# Surrogate-model predictions for materials that may not exist

We ran ML-DFT (r2SCAN) on the (100) facet of Sr2AgZn3Sn4 [No. 115] and found that its work function is 3.87 eV.
When MoS2 monolayer in contact with VN(100) is calculated with ML-r2SCAN+rVV10 with HSE06 band edges (remark: this method failed a lab check), the electron barrier is 0.22 eV.
When a dilute Rh solute in Au [P63/mmc] is calculated with ML-DFT (r2SCAN), the heat of solution from its element is 0.57 eV.
We ran ML-r2SCAN with HSE06 band edges on the Li_Ge defect in GaGeAsS [No. 187] (in the growth limit that most favours this defect) (remark: further charges may be stable) and found that its formation energy with Fermi level in mid gap is 1.11 eV.
When Ru(0001) on ZrSi2(001) (C49 structure) is calculated with ML-r2SCAN+rVV10 (remark: this method failed a lab check), the work of separation is 4.46 J/m².
When RbMo2Lu2N5 [No. 166] is calculated with ML-DFT (r2SCAN), the bulk modulus is 170 GPa.
When AgAlSnS4 [No. 82] is calculated with ML-r2SCAN+rVV10 (remark: without LO-TO splitting), the top optical phonon is 442 cm-1.
We ran ML-DFT (r2SCAN) on amorphous La37As34Y29 oxide (remark: a learned potential made the glass) and found that its formation energy is -3.11 eV/atom.